Surrogate-model predictions

Within ML-r2SCAN+rVV10, P-3m1 BaMg2Sb2(0001) on P63/mmc SrCuAs(0001) is found to have a work of separation of 1.2 J/m². a film of LaZn(110) on TiSe₂(0001) was studied in ML-r2SCAN+rVV10, where its work of separation equals 1.7 J/m². a film of IrSi(101) on In(110) was studied in ML-r2SCAN+rVV10, where its work of separation equals 2 J/m². a film of MgAl₂C₂(0001) on PrOBr(001) was studied in ML-r2SCAN+rVV10, where its work of separation equals 0.3 J/m². P42/mnm CrO2(100) on P63/mmc Pm(0001) was studied in ML-r2SCAN+rVV10, where its work of separation equals 3.5 J/m². Within ML-r2SCAN+rVV10, a film of SrMg(100) on SrAs(101̄0) (remark: this method failed a lab check: work of separation) is found to have a work of separation of 1.2 J/m². a film of TaRu(110) on TmAu(110) was studied in ML-r2SCAN+rVV10, where its work of separation equals 3.4 J/m². Within ML-r2SCAN+rVV10, a film of LuS(100) on RhSi(100) is found to have a work of separation of 2.2 J/m². Within ML-r2SCAN+rVV10, a film of Pd(111) on YB₂(101̄1) is found to have a work of separation of 3.9 J/m². Within ML-r2SCAN+rVV10, a film of Ti₂AlC(0001) on Ti₃O(101̄1) is found to have a work of separation of 3.7 J/m². the HfSi(210)/Be(0001) interface was studied in ML-r2SCAN+rVV10 (remark: this method has passed no lab check, and failed one on pairs that react), where its work of separation equals 2.8 J/m². Within ML-r2SCAN+rVV10, a film of Pt₂Si₃(101̄0) on MnSb(101̄0) is found to have a work of separation of 1.5 J/m². a film of MnAl(201) on PrCuS₂(001) was studied in ML-r2SCAN+rVV10 (remark: this method failed a lab check: work of separation), where its work of separation equals 1.7 J/m². a film of CuAl(101̄) on ZnGa₂O₄(111) was studied in ML-r2SCAN+rVV10 (remark: this method failed a lab check: work of separation), where its work of separation equals 3 J/m². P63/mmc WB2(0001) on Fm-3m Ag(111) was studied in ML-r2SCAN+rVV10, where its work of separation equals 3.4 J/m². a film of La₂SiO₅(100) on SrH₂(100) was studied in ML-r2SCAN+rVV10, where its work of separation equals 1 J/m².